Read every value below as a machine-learned estimate of what the stated method would give, not as a calculation or measurement. Some random noise has been added.

The ML-r²SCAN+rVV10 number for the impurity-modified work of separation of the silver(111)/strontium oxide (001) stack with zirconium at a dose of 6.1e14 cm^-2 between the layers (remark: this method failed a lab check: a work of adhesion's change between two substrates) is 1.9 J m⁻².
Based on ML-DFT (r2SCAN), the relaxed adhesion energy (work per area to split the interface, minimized over which surface keeps the impurity) for molybdenum monoboride (112) covered first with 5.2 hydrogen atoms per square nanometre and then with AgMg(110) (remark: not checked against measurements) is estimated at 1.6 J m⁻².
With exchange and correlation described by ML-DFT (r2SCAN), the interfacial work of separation for the copper(111)/diniobium carbide (01-11) stack with 9.9 atoms of oxygen per square nanometre between the layers (remark: not checked against measurements) is about 0.6 J m⁻².
The table lists the ML-DFT (r2SCAN) impurity-modified work of separation for vanadium(110) in contact with lithium tantalate (10-10) across an interface containing boron impurities at 1.2e15 cm⁻² (remark: not checked against measurements) as 1.1 J m⁻².
The ML-r²SCAN+rVV10 work of separation (relaxed separated slabs minus the joined interface, per unit area, with the impurity on its preferred side) for an interface holding oxygen at a coverage of 1.86 ML between bismuth(0001) and MoN-ended molybdenum mononitride (11-20) (remark: this method has passed no lab check, and failed one on pairs that react) is 0.4 J m⁻².
Method: ML-r²SCAN+rVV10; property: work of separation (relaxed, with the impurity staying on whichever surface gives the lower energy); structure: magnesium(0001) bonded to V-ended trivanadium silicide (001) with boron at 0.83 monolayer coverage in between (remark: this method has passed no lab check, and failed one on pairs that react); value: 2.2 J m⁻².
Modelling the tin(100)-on-V-ended SrVO3(001) interface carrying 2.7 atoms of carbon per square nanometre (remark: this method has passed no lab check, and failed one on pairs that react) with ML-r²SCAN+rVV10, one finds that the interfacial work of separation is 1.0 J m⁻².
The value we adopt for the ML-DFT (r2SCAN) work of separation (relaxed, with the impurity staying on whichever surface gives the lower energy) of scandium oxide (110) coated with antimony(0001), with fluorine impurities at 8.8e14 cm⁻² at the boundary (remark: not checked against measurements) is 0.92 J m⁻².
Modelling yttrium orthosilicate (-111) coated with nickel(001), with a sheet density of 1.3e15 fluorine atoms per cm² at the boundary (remark: this method failed a lab check: a work of adhesion's change between two substrates) with ML-r²SCAN+rVV10, one finds that the relaxed separation work (lower of the values for leaving the impurity on the film or on the substrate) is 1.6 J m⁻².
The relaxed interfacial work of separation for an overlayer of niobium(110) on molybdenum dioxide (010) with 13.0 atoms of boron per square nanometre at the buried interface (remark: not checked against measurements), according to ML-DFT (r2SCAN), is about 1.93 J m⁻².
The ML-DFT (r2SCAN) data give the relaxed work of separation (cost per unit area of detaching the film, with the impurity on the more favourable face) for indium(101)/disilicon dinitride oxide (010) with an amount of carbon equivalent to 0.56 ML between film and substrate (remark: not checked against measurements) as 0.2 J m⁻².
For the tungsten(110)/hafnium carbide (001) interface with an amount of sulfur equivalent to 0.50 ML (remark: this method has passed no lab check, and failed one on pairs that react), the interfacial work of separation (both surfaces relaxed, impurity retained by the one that binds it more strongly) expected from ML-r²SCAN+rVV10 is about 0.93 J m⁻².
